Estimates from a network trained on simulations for possibly hypothetical materials (not calculations)

formula & symmetry & theory & E_coh (SOC) [eV per atom] \\
\hline
hafnium titanium arsenide Hf2Ti5As & Pbam, orthorhombic & ML-r²SCAN & 5.07 \\
Y6Co2Sn & Immm & ML-r²SCAN & 4.35 \\
V4GeAsN2 & P4/mmm, tetragonal & ML-r²SCAN & 5.09 \\
Sr8SiSn7Ir2 & C2, monoclinic & ML-r²SCAN & 3.61 \\
Na5C4S2 & P6_3mc, hexagonal & ML-r²SCAN & 4.29 \\
MnAg intermetallic & Pbam, orthorhombic & ML-r²SCAN & 3.11 \\
Ti3Ni2Ir2 intermetallic & C2/m, monoclinic & ML-r²SCAN & 5.80 \\
Ta2Ti5Co5Pt12 intermetallic & Cmmm, orthorhombic & ML-r²SCAN & 5.88 \\
Zr8Ga4SiSn2Te18 & Amm2 & ML-r2SCAN+rVV10 & 4.16 \\
sodium thallium platinum fluoride NaTlPtF6 & P-31c, trigonal & ML-r²SCAN & 3.50 \\
lithium tantalum carbide LiTa4C4 & I4/m, tetragonal & ML-r²SCAN & 7.34 \\
BaIn6BiRh3C & P2_1/m, monoclinic & ML-r²SCAN & 3.71 \\
titanium palladium antimonide TiPd2Sb & R-3m, rhombohedral & ML-r²SCAN & 4.37 \\
ZrNbV2 intermetallic & P6_3/mmc, hexagonal & ML-r²SCAN & 5.27 \\
calcium lead tin fluoride Ca6Pb2SnF & Fm-3m, cubic & ML-r²SCAN & 3.26 \\
silver ruthenium bromide Ag3RuBr8 & C222, orthorhombic & ML-r2SCAN+rVV10 & 2.61 \\
Fe20Cu3Pd intermetallic & I4/m, tetragonal & ML-r²SCAN & 4.48 \\
IrAs2 (iridium diarsenide) & C2/m, monoclinic & ML-r²SCAN & 4.52 \\
Y2Ir5Sn & P3m1 & ML-r²SCAN & 6.08 \\
CaSiAu4Zn2 & R-3m, rhombohedral & ML-r²SCAN & 3.33 \\
RaAsF & Cmcm, orthorhombic & ML-r2SCAN+rVV10 & 4.41 \\
Hf2AlCo18Cu3 & R-3m & ML-r²SCAN & 4.69 \\
YPtAl3 intermetallic & Pnma, orthorhombic & ML-r²SCAN & 4.91 \\
Y2Zr2Mn3ZnNi2 & Pmm2 & ML-r²SCAN & 4.17 \\
barium palladium platinum germanide BaPdPt2Ge2 & P2_13, cubic & ML-r²SCAN & 4.73 \\
Zr3Rh3InAg2 intermetallic & Amm2, orthorhombic & ML-r²SCAN & 5.09 \\
Sr6Cd3Ag6As2O17 & C2, monoclinic & ML-r²SCAN & 4.15 \\
Y8P3NTe4 & R-3m, rhombohedral & ML-r2SCAN+rVV10 & 5.43 \\
CoPdPt3 intermetallic & P-1, triclinic & ML-r²SCAN & 4.90 \\
aluminum tin telluride Al9Sn2Te & P4/mmm, tetragonal & ML-r²SCAN & 3.17 \\
PbMgCr2O8 & P-3m1 & ML-r²SCAN & 4.75 \\
FrLi2Cl3 & Pbcn & ML-r2SCAN+rVV10 & 3.48 \\